ML estimates for materials that may not exist (not calculations):

Formula	Symmetry	System	Method	Remark	Result
single-layer PtS<sub>2</sub> in contact with VTe<sub>2</sub>	-	-	ML-r2SCAN+rVV10	-	work of separation without relaxation 0.29 J m-2
Bi2Fe4O9	Pbam	Cr on Fe's site	ML-hybrid DFT (HSE06)	further charges may be stable	(0/+) defect level above the top of the valence band 1.43 eV
Ac7Cu5Tl	Cmcm	(001) surface	ML-RPBE	-	ΔE_CO* (RPBE) -1.58 eV
Ca3SbAlO3	Cm	-	ML-DFT (r2SCAN)	-	conduction-band effective mass 0.71 mₑ